Estimated by a model fitted to DFT

{"compound": "rhombohedral LaAlO3", "space_group": "R-3c", "system": "complex of Ti in place of one La atom and a F atom at an interstitial site", "method": "ML-estimated HSE06", "binding energy (positive if they attract) (Ti_La(+1) + F_i(+1) → Ti_La–F_i(+2)) [eV]": 0.55}
{"compound": "crystalline InGaZnO4, with Ga and Zn ordered in rows", "system": "Te_O substitution beside Be at an In site", "method": "estimated HSE06", "binding energy for all-neutral constituents [eV]": 1.89}
{"compound": "zinc-blende GaAs", "space_group": "F-43m", "system": "Te replacing an As atom next to W at a Ga site", "method": "ML-estimated HSE06", "energy lowering upon pairing, Te_As(+1) + W_Ga(-1) → Te_As–W_Ga(0) [eV]": 0.72}
{"compound": "germanium", "system": "Mg_Ge substitutional defect immediately neighbouring the P_Ge substitutional defect", "method": "ML-HSE06", "neutral-state association energy [eV]": 1.84}
{"compound": "wurtzite GaN", "space_group": "P63mc", "system": "nearest-neighbour pair of the Li_i defect and Na at a site normally held by Ga", "method": "estimated HSE06", "remark": "shallow levels aren't counted", "energy of the 0/-1 transition above the valence band top [eV]": 0.62}
{"compound": "monoclinic ZrO2", "space_group": "P21/c", "system": "Ba_Zr-Cr_i pair", "method": "ML-estimated HSE06", "remark": "shallow levels aren't counted", "(+1/0) level measured from the valence band maximum [eV]": 2.41}
{"compound": "zinc-blende SiGe", "system": "Ag on Si's site next to As on Si's site, an ordered alloy", "method": "ML-predicted HSE06", "binding energy at E_F = the conduction band's bottom [eV]": 0.61}
{"compound": "hexagonal La2O3", "system": "nearest-neighbor pair of a Cl_i interstitial and a Na_La substitution", "method": "surrogate HSE06", "defect-pair binding energy for Na_La(-2) + Cl_i(0) → Na_La–Cl_i(-2) [eV]": 0.58}
{"compound": "β-Ga2O3", "system": "first-neighbour pair formed by N occupying one O site and Sn substituting for Ga", "method": "estimated HSE06", "remark": "shallow levels aren't counted", "+1/0 level relative to the VBM [eV]": 1.69}
{"compound": "α-quartz SiO2", "system": "Al on Si's site next to interstitial H", "method": "ML-estimated HSE06", "pair binding energy for a Fermi level at the valence band's top [eV]": 0.33}
{"compound": "monoclinic HfO2", "system": "Al replacing a Hf atom next to Lu at a Hf site", "method": "ML-estimated HSE06", "energy gain upon Al_Hf(-1) + Lu_Hf(-1) → Al_Hf–Lu_Hf(-2) [eV]": -0.01}
{"compound": "α-Al2O3", "system": "As occupying one Al site adjacent to Cl substituting for O", "method": "ML-estimated HSE06", "remark": "shallow levels aren't counted", "position of the +1/-1 level above the VBM [eV]": 5.39}